Surrogate-model predictions

When the Au_Ge–P_Ge complex in zinc-blende Si0.5Ge0.5 in F-43m, #216 (an ordered alloy) is calculated with ML-estimated HSE06, the Eb (> 0 is attractive) for Au_Ge[−2] + P_Ge[+1] → (Au_Ge–P_Ge)[−1] is 0.74 eV. We ran ML-HSE06 on the F_i–N_i complex in m-hafnium oxide (remark: shallow levels aren't counted) and found that its (−2/−4) charge transition level above the VBM is 3.9 eV.